- tetragonal Mg2 Si3 Sn3 Sr6 Zn4 (P4mm): ML-r2SCAN interband ε2 (1.25 eV) 11.2
- orthorhombic Al1 Ni1 Pt1 (Immm): ML-r2SCAN interband ε2 (1.25 eV) 32.9
- monoclinic Au1 Bi2 Pd6 (C2/m): ML-r2SCAN interband ε2 (1.25 eV) 31.0
- monoclinic Pa2 S6 Ti1 (C2/m): ML-r2SCAN+rVV10 interband ε2 (1.25 eV) 2.67
- monoclinic Cu1 Te2 Y3 (C2/m): ML-r2SCAN+rVV10 interband ε2 (1.25 eV) 11.5
- Zn9Ti3Ga2 (Immm): ML-r2SCAN interband ε2 (1.25 eV) 30.1
- orthorhombic Al4 Ir1 Pd2 (Cmmm): ML-r2SCAN interband ε2 (1.25 eV) 19.5
- tetragonal Ba1 Mg4 Zn4 (P4_2/nmc): ML-r2SCAN interband ε2 (1.25 eV) 34.2
- Pd3FePt2Sn3 (P-62m): ML-r2SCAN interband ε2 (1.25 eV) 31.3
- orthorhombic Ge1 La7 N5 (Cmcm): ML-r2SCAN interband ε2 (1.25 eV) 9.8
- tetragonal Gd4 In1 Pd3 Rh5 W1 (P4mm): ML-r2SCAN interband ε2 (1.25 eV) 31.0
- orthorhombic Ag8 Au3 Ir2 (Cmmm): ML-r2SCAN interband ε2 (1.25 eV) 29.9